Surrogate-model predictions (not first-principles results).

With ML-DFT (r2SCAN), we obtain for a-(La2O3)0.399(SiO2)0.601 (remark: a learned potential made the glass) a static dielectric constant of 15.8.

Calculations on In74As26 metallic glass (at.%) with ML-DFT (r2SCAN) (remark: a learned potential made the glass) yield a static dielectric constant of 26.7.

With ML-DFT (r2SCAN), we obtain for a-SnO2–ZnO (94 mol% SnO2, 6 mol% ZnO) (remark: a learned potential made the glass) a static dielectric constant of 14.7.

Calculations on a-(CaO)0.573(Y2O3)0.17(SiO2)0.257 with ML-DFT (r2SCAN) (remark: a learned potential made the glass) yield a static dielectric constant of 13.1.

With ML-DFT (r2SCAN), we obtain for amorphous Si68Ti20Al9Ca3 oxynitride with 63% N (remark: a learned potential made the glass) a static dielectric constant of 10.6.

With ML-DFT (r2SCAN), we obtain for a-(Bi2O3)0.89(Nb2O5)0.11 (remark: a learned potential made the glass) a static dielectric constant of 27.9.

With ML-DFT (r2SCAN), we obtain for a-(MgO)0.83(SiO2)0.11(HfO2)0.06 (remark: a learned potential made the glass) a static dielectric constant of 10.3.

With ML-DFT (r2SCAN), we obtain for a-Ga13Ge26Te61 (at.%) (remark: a learned potential made the glass) a static dielectric constant of 23.0.

Calculations on amorphous Sb7Se78Si15 with ML-DFT (r2SCAN) (remark: a learned potential made the glass) yield a static dielectric constant of 8.7.

With ML-DFT (r2SCAN), we obtain for a-(Lu2O3)0.55(CaO)0.45 (remark: a learned potential made the glass) a static dielectric constant of 14.6.

Calculations on a-Ge15Si32Te14Se39 (at.%) with ML-DFT (r2SCAN) (remark: a learned potential made the glass) yield a static dielectric constant of 10.3.

Calculations on a-(SnO2)0.795(Al2O3)0.114(Ga2O3)0.09 with ML-DFT (r2SCAN) (remark: a learned potential made the glass) yield a static dielectric constant of 13.3.

Calculations on a-Al0.61Si0.3Hf0.09O0.76N0.62 with ML-DFT (r2SCAN) (remark: a learned potential made the glass) yield a static dielectric constant of 9.9.

With ML-DFT (r2SCAN), we obtain for amorphous Si87Ca13 oxynitride with 15% N (remark: a learned potential made the glass) a static dielectric constant of 5.72.

Calculations on amorphous Fe81In11B8 oxynitride with 71% N with ML-DFT (r2SCAN) (remark: a learned potential made the glass) yield a static dielectric constant of 17.6.

Calculations on a-In14Si18Se68 (at.%) with ML-DFT (r2SCAN) (remark: a learned potential made the glass) yield a static dielectric constant of 9.7.

Calculations on a-(MgO)0.87(B2O3)0.13 with ML-DFT (r2SCAN) (remark: a learned potential made the glass) yield a static dielectric constant of 8.7.

With ML-DFT (r2SCAN), we obtain for a-(TiO2)0.71(Y2O3)0.29 (remark: a learned potential made the glass) a static dielectric constant of 24.1.

With ML-DFT (r2SCAN), we obtain for a-As37Se16S47 (at.%) (remark: a learned potential made the glass) a static dielectric constant of 9.1.

With ML-DFT (r2SCAN), we obtain for amorphous Te59Bi28Hf7Zr6 oxide (remark: a learned potential made the glass) a static dielectric constant of 22.1.

Calculations on amorphous Si22P23Te9Se46 with ML-DFT (r2SCAN) (remark: a learned potential made the glass) yield a static dielectric constant of 8.0.

With ML-DFT (r2SCAN), we obtain for amorphous Sb54Al43Ti3 oxynitride with 37% N (remark: a learned potential made the glass) a static dielectric constant of 17.4.

With ML-DFT (r2SCAN), we obtain for a-Ge9Sb18Te34Se39 (at.%) (remark: a learned potential made the glass) a static dielectric constant of 24.0.

Calculations on amorphous S26Mg4Se70 with ML-DFT (r2SCAN) (remark: a learned potential made the glass) yield a static dielectric constant of 7.17.